Predictions of a model fitted to DFT (not simulated directly):

Calculations on a Co dopant on a Mn site in MnZn2O4 in Imma with ML-r2SCAN with HSE06 band edges (remark: further charges may be stable) yield an E(1-/0) - E_VBM of 1.27 eV. With ML-HSE06 with spin–orbit coupling, we obtain for the InAs–Ga0.75In0.25As heterointerface, coherently strained to (001)-oriented GaSb (remark: this method failed a lab check) a conduction band offset of the second layer with respect to the first layer of 0.09 eV. With ML-r2SCAN+rVV10, we obtain for In (101) bonded to LiAlO2 (100) (γ-LiAlO2 structure) (remark: this method failed a lab check) a work of separation W_sep of 0.36 J/m^2. Calculations on VTe2/single-layer antimonene with ML-r2SCAN+rVV10 yield an unrelaxed work of adhesion of 0.24 J/m^2. With an ML model of a dielectric-dependent hybrid with spin–orbit coupling, we obtain for the CaSnO3–BiIn0.75Sc0.25O3 heterointerface, coherently strained to (001)-oriented SrSnO3 (remark: this method failed a lab check) a conduction band offset of the second layer with respect to the first layer of 0.56 eV. With ML-HSE06 with spin–orbit coupling, we obtain for the GaAs–Hg0.4375Zn0.25Cd0.125Mg0.1875Se heterointerface, coherently strained to (001)-oriented GaAs (remark: this method failed a lab check) a conduction band offset of the second layer with respect to the first layer of -0.77 eV. With ML-rev-vdW-DF2, we obtain for AlGa3Sm4Sr4O16 in P-1 (remark: 4f levels left out) a predicted energy gap of 3.87 eV. With ML-r2SCAN+rVV10 with HSE06 band edges, we obtain for monolayer BiOCl on Bi(01-12) (remark: this method failed a lab check) an n-type SBH of -0.22 eV. With ML-r²SCAN, we obtain for the dilute limit of Ge doping in bcc Nb a solution energy relative to the elemental solute of -1.02 eV. With ML-r²SCAN, we obtain for ZnCu2Y in Pnma a plasma frequency ωp of 3.29 eV. Calculations on Zr2BO8P in I-4 with ML-r²SCAN yield a hole mass of 2.88 m_e. With ML-r²SCAN, we obtain for Re2MgBa3N6 in P-3m1 (remark: without LO-TO splitting) a highest phonon wavenumber at q = 0 (without LO–TO splitting) of 965 1/cm. Calculations on a Zn monovacancy in ordered Zn0.5Mg0.5Se in I-42d (in the growth regime where the defect forms most readily) with ML-r2SCAN with HSE06 band edges (remark: further charges may be stable) yield a formation energy (EF = Eg/2) of 1.48 eV. Calculations on SrNi3Ge4O12 in R32 with ML-r2SCAN+U yield a bulk modulus of 156 GPa. Calculations on the TiAl3 (001) (I4/mmm)/SnSe (010) (Cmcm) interface with ML-r2SCAN+rVV10 (remark: this method failed a lab check) yield a work of separation W_sep of 1.59 J/m^2. With ML-r²SCAN, we obtain for non-crystalline Zr-Al-Si-B (20 at.% Al, 12 at.% Si and 11 at.% B, balance Zr) (remark: a learned potential made the glass) a density (d) of 5.41 g/cm^3. Calculations on a Be dopant on an Al site in ReO3-type AlF3 (in the growth regime where the defect forms most readily) with ML-r2SCAN with HSE06 band edges (remark: further charges may be stable) yield a formation energy (EF = Eg/2) of 0.18 eV. With ML-r²SCAN, we obtain for the (001) face of CrCu2CO2F6 in P-1 a surface energy σ of 0.20 J/m^2. Calculations on Si40.59Ca0.83O11.72N46.86 glass with ML-r²SCAN (remark: a learned potential made the glass) yield an ε(0) of 7.9. With ML-HSE06, we obtain for Al3AuO6 in P21/c a predicted energy gap of 3.22 eV. With ML-r²SCAN, we obtain for the In2AsP (001)/ErAs interface a γ_int of 0.60 J/m^2. With ML-r2SCAN with HSE06's shift, we obtain for hafnium yttrium titanium aluminum oxide glass (Hf0.65Y0.13Ti0.13Al0.09O1.89) (remark: a learned potential made the glass; this method failed a lab check) a predicted optical band gap Eg from the Tauc plot of 4.40 eV. Calculations on amorphous Ge17As9Se74 with ML-r2SCAN+D3 (remark: a learned potential made the glass) yield a predicted electronic gap not counting tail states of 1.77 eV. With ML-r²SCAN, we obtain for Nb9O25N in I-4 a formation energy per atom of -2.63 eV per atom.